Crystal; Space group; Case; Theory; Remark; Result
SrAs2O6; C2/c; (11-1) surface, from the bulk band edges; ML-HSE; -; VBM depth below vacuum 8.6 eV
amorphous SiO2/HfO2 with an oxide layer of 75% Rb and 25% La; -; -; ML-r²SCAN; "a learned potential made the glass; this method failed a lab check; the HfO2 is largely crystalline"; V_t shift -1.81 V
Cu8Zn2Si(51-1) surface; C2/m, No. 12; -; an ML model of the study of adsorption in HSE06 (starting from r2SCAN's structures); -; ΔE_S* (HSE06) -1.2 eV
Sr6YHo(BO3)6; R-3; Sr and Y on each other's sites, charge: 0; ML-r²SCAN; -; close anti-site pair energy 1.0 eV
LuMnRh2; P3, No. 143; -; ML-r²SCAN; -; shear modulus 50 GPa
Fm-3m Ir(110) on I23 Bi12SiO20(110); -; -; ML-r2SCAN+rVV10; this method failed a lab check; W_sep 1.7 J m⁻²
interface of SrTi0.5Hf0.5O3 with Pb0.5Ba0.5TiO3 grown on LaSc0.75In0.25O3(001); -; -; an ML model of a dielectric-dependent hybrid with spin–orbit coupling; this method failed a lab check; hole barrier from SrHf0.5Ti0.5O3 into Ba0.5Pb0.5TiO3 -1.0 eV
RhTiSbO6; P4_2nm, No. 102; temperature: 300; ML-r²SCAN; -; direction-averaged phonon thermal conductivity of the isotopically pure crystal at room temperature from the Boltzmann transport equation with r2SCAN 21 W/m-K
Sc5O2(001) surface; Cmcm, No. 63; -; ML-r²SCAN; -; surface energy γ 1.3 J m⁻²
NiAsPo; P213; (100) surface; ML-RPBE; -; nitrogen adsorption energy calculated with the RPBE functional 1.9 eV
Zn3Mo on amorphous HfO2 with 7 O/nm² between them; -; -; ML-r²SCAN; "a learned potential made the glass; this method failed a lab check"; EWF 4.5 eV
chalcopyrite-type CuPN2 (101) with a cubic TaN (100) overlayer; -; -; ML-r2SCAN+rVV10 with HSE06 band edges; this method failed a lab check; φ_Bn 2.0 eV
bilayer AuSeBr; -; -; ML-r2SCAN+rVV10; this method failed a lab check; work of separation W_sep 0.26 J m⁻²
Ge3(PS4)F3; P3, No. 143; -; ML-r²SCAN; -; effective mass of holes 2.3 m_0
BrClO; Immm, No. 71; -; ML-r2SCAN+rVV10; -; electron effective mass 0.6 m_0
ScZr3N3H2(001) surface; P2/m, No. 10; -; ML-GGA-PBEsol; -; WF 3.2 eV
amorphous Te-Ge-S (40 at.% Ge and 6 at.% S, balance Te); -; -; ML-r2SCAN+rVV10; a learned potential made the glass; density 5.3 g/cm3
Ge4Te3Se; R3m, No. 160; -; ML-r2SCAN and r2SCAN+rVV10; -; electronic dielectric constant 32
C8H21O4PS(10-3) surface; P-1, No. 2; from the bulk band edges; ML-r²SCAN; -; VBM depth below vacuum 6.0 eV
Ti5B2P2; Cmce, No. 64; -; ML-GGA-PBEsol; -; estimated bandgap 0.0 eV
Zr3WMn8; P3m1, No. 156; -; ML-r²SCAN; -; shear modulus 83 GPa
CsPt(HF2)F4; C2, No. 5; -; ML-r²SCAN; without LO-TO splitting; highest optical phonon frequency at Γ 1837 cm⁻¹
SnAs3O8; Cm, No. 8; -; ML-r2SCAN+U; -; electron effective mass 1.3 m_0
amorphous tin indium germanium zinc oxide (Sn0.46In0.28Ge0.14Zn0.12O1.74); -; -; ML-r2SCAN+rVV10; a learned potential made the glass; density 6.3 g/cm3
Ba2Y2Mn4O11; P-3; -; ML-HSE; -; electronic dielectric constant 5.0
Cs2NiH4; I4/mmm; -; ML-r²SCAN; -; effective mass of holes 14 m_0
YB4Fe5(101) surface; P4/m, No. 83; -; ML-r²SCAN; -; WF 3.8 eV
MnZnPb4Se2S4; P31m, No. 157; -; ML-r2SCAN+rVV10; -; shear modulus 20 GPa
In (101) bonded to LiF (001) (rock salt type); -; -; ML-r2SCAN+rVV10 with HSE06 band edges; -; φ_Bn 5.9 eV
CsKNaBiBr6; Pmm2, No. 25; -; ML-r2SCAN+rVV10; without LO-TO splitting; highest optical phonon frequency at Γ 194 cm⁻¹
MgIn2Se3Te; P1, No. 1; calculated at 300 K; ML-r2SCAN+rVV10; -; lattice thermal conductivity without isotope scattering 4 W/m-K
Sr21Ca3Al32Ag7; R-3m; -; ML-r²SCAN; -; ω_p 1.9 eV